Crystal & Symmetry & Functional & Remark & Result \\
\hline
RhMg2FeO6 & R3 & ML-HSE06, on the structure from r²SCAN+U & - & ε_∞ (HSE06) 10 \\
rooseveltite (AsBiO4) & - & ML-r²SCAN+U and HSE06 & - & high-frequency dielectric constant ε_∞ 4.3 \\
Fe(110) on NbB(010) (CrB structure) & - & ML-r²SCAN+rVV10 & this method failed a lab check & work of separation (WoS) 4.5 J/m2 \\
amorphous SiO2/HfO2 with an oxide layer of 75% Th and 25% Lu & - & ML-r2SCAN & a learned potential made the glass; this method failed a lab check; the HfO2 is largely crystalline & threshold voltage shift -0.33 V \\